Learned estimates of DFT results for real and hypothetical materials (not calculations)

crystal & space group & method & ε″ (interband, 0.75 eV) \\
\hline
Mg8Ga3Cu16P9 & R-3m & ML-r²SCAN & 10.8 \\
Ca6Rh5Au & Immm & ML-r²SCAN & 39.8 \\
monoclinic Ba$_7$Cu$_8$Sn$_{24}$N & C2/m & ML-r²SCAN & 62 \\
TaMn4 & I4/m & ML-r²SCAN & 40.7 \\
orthorhombic Ca$_3$Rh & Cmcm & ML-r²SCAN+rVV10 & 36.3 \\
tetragonal Ca$_5$ZnPd$_2$Au$_3$ & I$\bar{4}$ & ML-r²SCAN & 50.2 \\
SrLa14Ni6Ag4Ir8 & P3m1 & ML-r²SCAN & 42.5 \\
monoclinic Hf$_2$PdP & P2$_1$/m & ML-r²SCAN & 38.1 \\
tetragonal Y$_2$TiGaN & P4/mmm & ML-r²SCAN & 18.2 \\
tetragonal Nb$_3$Tl$_2$MoAuSe$_8$ & P4/nmm & ML-r²SCAN & 5.2 \\
orthorhombic Ba$_2$Pd$_5$Pt & Pbam & ML-r²SCAN & 13.0 \\
K2Sb5O9 & P4/mmm & ML-r²SCAN & 1.24 \\